| crystal | space group | case | theory | result |
|---|---|---|---|---|
| SnNiLa2 | Fm-3m | - | ML-r2SCAN | cohesive energy with SOC 4.3 eV per atom |
| Zr3Fe4O12 | P-1 | at T = 300 K | ML-r2SCAN | percentage contribution of four-phonon processes to the scattering of heat-carrying phonons 8 |
| Y3Mg2Au | P4/mmm | - | ML-r2SCAN | bare conduction-electron plasma energy Ep 3.4 eV |
| CrBeNaS3 | Cmcm | - | ML-r2SCAN | magnon energy bandwidth 36 meV |